Values estimated by a neural network for real and hypothetical materials (not calculations):

With ML-HSE06 + SOC, we obtain for the junction between Si$_{0.1875}$Ge$_{0.6875}$Sn$_{0.125}$ and Si$_{0.78125}$Ge$_{0.1875}$Sn$_{0.03125}$, (001) orientation, at the in-plane lattice constant of Si$_{0.5}$Ge$_{0.5}$ (remark: this method failed a lab check) a valence band offset of Si$_{0.1875}$Ge$_{0.6875}$Sn$_{0.125}$ with respect to Si$_{0.78125}$Ge$_{0.1875}$Sn$_{0.03125}$ of 0.7 eV.